- CaF$_{8}$La$_{2}$ (C2/m), temperature: 300: ML-r2SCAN meta-GGA mean lattice thermal conductivity with one isotope of each element at 300 K by the Boltzmann equation in r2SCAN 2.13 W/(m K)
- Cu$_{14}$Hg$_{7}$S$_{7}$Si$_{9}$Te$_{22}$ (R3m): ML-r2SCAN+rVV10 mean lattice thermal conductivity with one isotope of each element at 300 K by the Boltzmann equation in r2SCAN 0.77 W/(m K)